Learned estimates of DFT results for known or invented materials (not simulated directly):

ML-r²SCAN with HSE06's shift run on non-crystalline Ge23B4Se73 (remark: a learned potential made the glass; this method failed a lab check) finished: estimated Tauc optical gap = 1.74 eV
ML-r²SCAN with HSE06's shift run on amorphous Ge41Zn28Co17Sn14 oxide (remark: a learned potential made the glass; this method failed a lab check) finished: estimated Tauc optical gap = 3.25 eV
ML-r²SCAN with HSE06's shift run on amorphous Zn₃₅.₄B₉Mg₈.₅O₂₆.₉N₂₀.₃ (remark: a learned potential made the glass; this method failed a lab check) finished: estimated Tauc optical gap = 2.47 eV
ML-r²SCAN with HSE06's shift run on non-crystalline Si0.62B0.2Al0.09Ba0.09O1.262N0.335 (remark: a learned potential made the glass; this method failed a lab check) finished: estimated Tauc optical gap = 5.65 eV
ML-r²SCAN with HSE06's shift run on non-crystalline 71.8SiO2-25.6Y2O3-2.6B2O3 (mol%) (remark: a learned potential made the glass; this method failed a lab check) finished: estimated Tauc optical gap = 6.44 eV
ML-r²SCAN with HSE06's shift run on non-crystalline Hf0.71Y0.17P0.12O0.967N0.672 (remark: a learned potential made the glass; this method failed a lab check) finished: estimated Tauc optical gap = 3.57 eV
ML-r²SCAN with HSE06's shift run on non-crystalline Al0.55Si0.23Hf0.22O0.456N0.846 (remark: a learned potential made the glass; this method failed a lab check) finished: estimated Tauc optical gap = 3.95 eV
ML-r²SCAN with HSE06's shift run on non-crystalline Zr28In14Ti9Se49 (remark: a learned potential made the glass; this method failed a lab check) finished: estimated Tauc optical gap = 1.89 eV